To the reader: each result here is what a machine-learned model estimates the named functional would give, not a calculation or measurement. Some random noise has been added.

For the binding energy (drop in energy from two distant neutral defects to one neutral pair) of a pair of adjacent defects in SiGe comprising substitutional Cr on the Ge site and one Cr atom in an interstitial position, ML-HSE06 yields about 2.6 eV.
Within the ML-r2SCAN approximation, the segregation energy (energy change on moving the dopant from inside the semiconductor to its most stable interface site) for interstitial Na at the interface that Si(001) forms with ZrGe2 (remark: an idealized interface) takes the value -1.15 eV.
In this work, the total binding energy for a vacant site bordered by two Bi and two C in substitutional positions in silicon (remark: all defects neutral) at the ML-HSE06 level is 5.3 eV.
The neutral-pair binding energy (positive when the pair is more stable than its separate neutral parts) obtained with ML-HSE06 for a substitutional In atom adjacent to Mg substituting for Ge in Ge (Fd-3m) is 0.6 eV.
The ML-HSE06 number for the pairing energy (isolated neutral defects minus neutral pair, positive if bound) of ZnTe with substitutional Ta on the Zn site sitting right next to an interstitial N atom is 4.45 eV.
Using ML-r2SCAN, we find that the segregation energy per dopant atom for an interface between Ti2N (relaxed from COD 1100031) and Ge(001) containing the Si_Ge substitutional defect (remark: an idealized interface) is about 0.0 eV.
As for the first-neighbour pair formed by substitutional C on the As site and an interstitial Pd atom in In0.5Ga0.5As, with In and Ga in alternate (001) planes (the real alloy is mostly random), the neutral-state binding energy with ML-HSE06 comes out at about 0.7 eV.
Result for Ag on the Si sublattice immediately neighbouring the C monovacancy in 4H-SiC, ML-HSE06 level, binding energy (neutral pair relative to its separate neutral parts, positive if bound): 5.5 eV.
In the ML-r2SCAN description of an interface holding 4.1 Ti atoms per square nanometre between TiN(001) and B-ended MgB2(0001) (aluminium diboride structure) (remark: not checked against measurements), the relaxed work of separation (impurity left on the energetically preferred surface) is 1.3 J/m².
We report the ML-HSE06 binding energy (drop in energy from two distant neutral defects to one neutral pair) for the C vacancy next to one Ag atom in place of a host Si atom in SiC (P63mc) as about 5.4 eV.
The ML-HSE06 prediction for the pairing energy (isolated neutral defects minus neutral pair, positive if bound) of Br occupying one Si site next to the Ni_i defect in silicon is about 1.1 eV.
